## crystalline Pt3Hf deposited on amorphous Al2O3, with 7 O/nm² at the interface
ML-r2SCAN results
remark: a learned potential made the glass
unrelaxed W_sep: 3.21 J/m2

## largely disordered NbW on amorphous Al2O3
ML-r2SCAN results
remark: a learned potential made the glass
unrelaxed W_sep: 3.04 J/m2

## Ti3Ca on amorphous HfO2
ML-r2SCAN results
remark: a learned potential made the glass
unrelaxed W_sep: 3.22 J/m2

## Ti3Ta on amorphous HfO2
ML-r2SCAN results
remark: a learned potential made the glass
unrelaxed W_sep: 4.05 J/m2

## Sb3Al deposited on amorphous ZrO2
ML-r2SCAN results
remark: a learned potential made the glass
unrelaxed W_sep: 1.38 J/m2

## crystalline W3TiC4 on amorphous ZrO2
ML-r2SCAN results
remark: a learned potential made the glass
unrelaxed W_sep: 1.69 J/m2

## crystalline CuRh deposited on amorphous ZrO2
ML-r2SCAN results
remark: a learned potential made the glass
unrelaxed W_sep: 1.26 J/m2

## largely disordered W3Mn deposited on amorphous HfO2
ML-r2SCAN results
remark: a learned potential made the glass
unrelaxed W_sep: 3.09 J/m2

## crystalline Co3Sb on amorphous Al2O3
ML-r2SCAN results
remark: a learned potential made the glass
unrelaxed W_sep: 0.44 J/m2

## crystalline VN on amorphous HfO2
ML-r2SCAN results
remark: a learned potential made the glass
unrelaxed W_sep: 1.80 J/m2

## Pd deposited on amorphous HfO2
ML-r2SCAN results
remark: a learned potential made the glass
unrelaxed W_sep: 1.27 J/m2

## BaCr deposited on amorphous Al2O3, with 2 O/nm² at the interface
ML-r2SCAN results
remark: a learned potential made the glass
unrelaxed W_sep: 2.27 J/m2

## CrSi3 deposited on amorphous ZrO2, with 2 O/nm² at the interface
ML-r2SCAN results
remark: a learned potential made the glass
unrelaxed W_sep: 2.64 J/m2

## crystalline Zr3HfN4 deposited on amorphous SiO2
ML-r2SCAN results
remark: a learned potential made the glass
unrelaxed W_sep: 1.09 J/m2

## Ru3Au on amorphous HfO2
ML-r2SCAN results
remark: a learned potential made the glass
unrelaxed W_sep: 1.16 J/m2

## crystalline AgTi deposited on amorphous Al2O3, with 7 O/nm² at the interface
ML-r2SCAN results
remark: a learned potential made the glass
unrelaxed W_sep: 2.85 J/m2

## HfLa deposited on amorphous HfO2
ML-r2SCAN results
remark: a learned potential made the glass
unrelaxed W_sep: 2.99 J/m2

## Be3Ti deposited on amorphous HfO2
ML-r2SCAN results
remark: a learned potential made the glass
unrelaxed W_sep: 3.49 J/m2

## crystalline Mo3SrN4 deposited on amorphous ZrO2
ML-r2SCAN results
remark: a learned potential made the glass
unrelaxed W_sep: 2.29 J/m2

## Ru3Ta deposited on amorphous ZrO2, with 2 O/nm² at the interface
ML-r2SCAN results
remark: a learned potential made the glass
unrelaxed W_sep: 2.97 J/m2

## crystalline YZrN2 deposited on amorphous HfSiO4, with 2 O/nm² at the interface
ML-r2SCAN results
remark: a learned potential made the glass
unrelaxed W_sep: 2.83 J/m2

## crystalline Hf3Mg deposited on amorphous Al2O3
ML-r2SCAN results
remark: a learned potential made the glass
unrelaxed W_sep: 3.66 J/m2

## crystalline NbC deposited on amorphous SiO2
ML-r2SCAN results
remark: a learned potential made the glass
unrelaxed W_sep: 0.87 J/m2

## MgPb deposited on amorphous HfSiO4
ML-r2SCAN results
remark: a learned potential made the glass
unrelaxed W_sep: 1.00 J/m2